## Li₃Zn₁₄Fe₃ (Cmce)
ML-r2SCAN meta-GGA results
density of states at the Fermi level with spin-orbit coupling: 0.35 per eV per atom

## MoPd₁₂Al₃ (P4/mmm)
ML-r2SCAN meta-GGA results
density of states at the Fermi level with spin-orbit coupling: 0.51 per eV per atom

## LaPd₂ZnSi (P4/nmm)
ML-r2SCAN meta-GGA results
density of states at the Fermi level with spin-orbit coupling: 0.64 per eV per atom

## La₄Ge₇PPt₂Rh₁₀ (P4̄m2)
ML-r2SCAN meta-GGA results
density of states at the Fermi level with spin-orbit coupling: 0.50 per eV per atom